Machine-learning estimates, not calculations

Task: estimate the ML-estimated HSE06 result for O on N's site next to Te on N's site in w-AlN.
Answer: energy lowering upon pairing, O_N(+1) + Te_N(+1) → O_N–Te_N(+2) -0.27 eV

Task: estimate the surrogate HSE06 result for the Ba_Zr-Zn_Zr pair in monoclinic ZrO2 (P21/c).
Answer: complex binding energy for total charge 0 1.77 eV

Task: estimate the estimated HSE06 result for a nearest-neighbor pair of substitutional Si on the Hf sublattice and substitutional Na on the Hf sublattice in hafnon, HfSiO4.
Answer: energy released by the reaction Na_Hf(-3) + Si_Hf(0) → Na_Hf–Si_Hf(-3) 0.56 eV

Task: estimate the ML-HSE06 result for a complex of interstitial Li and Ge on the Ga sublattice at nearest-neighbour separation in zinc-blende GaAs (F-43m).
Answer: binding energy (positive if they attract) (Ge_Ga(+1) + Li_i(+1) + 2 e⁻ → Ge_Ga–Li_i(0)) -0.08 eV

Q: What does estimated HSE06 give for manganese at a hafnium site next to a nitrogen atom occupying an oxygen site in monoclinic HfO2 (remark: shallow levels aren't counted)?
A: The transition level for -3/-4 relative to the VBM is 5.46 eV.

Q: What does surrogate HSE06 give for Se on O's site next to W on Al's site in theta-Al2O3 (C2/m)?
A: The neutral binding energy is 0.64 eV.

Task: estimate the ML-HSE06 result for the Pt_Si-O_i complex in 4H-SiC (remark: shallow levels aren't counted).
Answer: position of the -2/-3 level above the VBM 3.09 eV

Q: What does estimated HSE06 give for the Hf_Ga-Mn_i complex in wurtzite GaN (P63mc) (remark: shallow levels aren't counted)?
A: The thermodynamic +2/+1 level above the valence band is 1.78 eV.

Q: What does estimated HSE06 give for a Sr_Ti substitution paired with a W_Ti substitution in tetragonal SrTiO3 (I4/mcm)?
A: The energy lowering upon pairing, Sr_Ti(-2) + W_Ti(+1) → Sr_Ti–W_Ti(-1) is 0 eV.

Q: What does ML-HSE06 give for C substituting for B in the first coordination shell of an extra Fe atom between lattice sites in hexagonal BN?
A: The binding energy (positive if they attract) (C_B(-1) + Fe_i(0) → C_B–Fe_i(-1)) is 2.33 eV.

Q: What does surrogate HSE06 give for a manganese interstitial beside scandium replacing a magnesium atom in MgO (Fm-3m) (remark: shallow levels aren't counted)?
A: The transition level above valence band (+5/+4) is 0.45 eV.

Task: estimate the surrogate r2SCAN result for mobile interstitial As in the +3 charge state in SnO (P4/nmm) (tetragonal).
Answer: migration barrier 1.1 eV